Al$_{5}$O$_{12}$Sb$_{3}$ (space group Ia$\bar{3}$d)
functional: ML-r2SCAN
bulk modulus B: 158 GPa

Nb$_{4}$PtSi (space group Cmme)
functional: ML-r2SCAN
bulk modulus B: 210 GPa